Read every value below as a machine-learned estimate of what the stated method would give, not as a calculation or measurement. Some random noise has been added.

ML-HSE06 | selenium replacing germanium complexed with silver replacing germanium in zinc blende GeSi (F-43m, #216, ordered mixed crystal) | association energy (positive means attraction) for neutral pair from neutral constituents | 1.29 eV
For an interstitial Ag atom at the interface between YPb3 (relaxed from COD 1522335) and Ge(001) (remark: an idealized interface), the interfacial dopant segregation energy expected from ML-r2SCAN is -2.02 eV.
Our ML-r2SCAN estimate of the segregation energy (energy change on moving the dopant from inside the semiconductor to its most stable interface site) for substitutional Te at the interface between Pt3Ga and Si(001) (remark: an idealized interface) is -1.65 eV.
Applied to an interface between Ti3Sb (relaxed from COD 1531827) and SiGe(001) containing a substitutional Te atom (remark: an idealized interface), ML-r2SCAN gives the dopant segregation energy as -2.8 eV.
Note that the ML-r2SCAN film-substrate work of separation (including relaxation, with the impurity remaining on the surface where it is more stable) for the TiN(001)/Mo2C(111) boundary decorated with 2.7 atoms/nm² of O (remark: not checked against measurements) is 1.4 J m⁻².
What does ML-r2SCAN+rVV10 give for the film-substrate work of separation (including relaxation, with the impurity remaining on the surface where it is more stable) of Co(0001) in contact with Ti-ended Ti5Si3(0001) across an interface containing N at a coverage of 1/4 ML (remark: this method has passed no lab check, and failed one on pairs that react)? 2.8 J m⁻².
ML-HSE06 predicts the E_bind for neutral defects (energy cost of separating the pair) for the (S_O + Ba_Ti) complex in anatase (TiO2) to be 0.57 eV.
The entry for a vacancy of B next to interstitial Fe in BN (F-43m) records the ML-HSE06 pairing energy for neutral pair from neutral constituents (positive = bound) as 11.17 eV.
